Surrogate-model predictions

## P-3m1 SnSe2(0001) on C2/c PrNbO4(22-1)
ML-estimated r2SCAN+rVV10 results
work of separation (WoS): 0.5 J m⁻²

## P6_3/mmc Re(0001)/Pmc2_1 InGaN2(010) [wurtzite (10-10)] interface
ML-estimated r2SCAN+rVV10 results
remark: this method failed a lab check: work of separation
work of separation (WoS): 2.7 J m⁻²

## R-3 BaSnF6(11-20) on P21/c LaVO4(011)
ML-estimated r2SCAN+rVV10 results
work of separation (WoS): 0.7 J m⁻²

## Fm-3m Ir(111)/C2/c LaNbO4(010) interface
ML-estimated r2SCAN+rVV10 results
remark: this method failed a lab check: work of separation
work of separation (WoS): 1.1 J m⁻²

## C40-structured TaSi2(10−11) covered by RuAl(110)
ML-estimated r2SCAN+rVV10 results
remark: this method has passed no lab check, and failed one on pairs that react
interfacial cleavage energy: 4.3 J m⁻²

## P-6m2 TaN(10-10)/Fd-3m PrMg2(100) interface
ML-estimated r2SCAN+rVV10 results
work of separation (WoS): 2.4 J m⁻²

## Im-3m Nb(110) on C2/m Nb6C5(11-1)
ML-estimated r2SCAN+rVV10 results
work of separation (WoS): 4.4 J m⁻²

## Pm-3m YPd3(110) on Fm-3m LiF(100)
ML-estimated r2SCAN+rVV10 results
remark: this method failed a lab check: work of separation
work of separation (WoS): 0.8 J m⁻²

## Pm-3n Nb3Au(110) on Pm-3n W(100)
ML-estimated r2SCAN+rVV10 results
work of separation (WoS): 5.6 J m⁻²

## Pm-3m FeNi3(111)/Pm-3m YPt3(111) interface
ML-estimated r2SCAN+rVV10 results
work of separation (WoS): 3.6 J m⁻²

## Fm-3m Pt(111) on I4/mmm Ba2PbO4(112)
ML-estimated r2SCAN+rVV10 results
remark: this method failed a lab check: work of separation
work of separation (WoS): 1.5 J m⁻²

## Fd-3m LaRu2(111) on Fm-3m Pb(111)
ML-estimated r2SCAN+rVV10 results
work of separation (WoS): 2 J m⁻²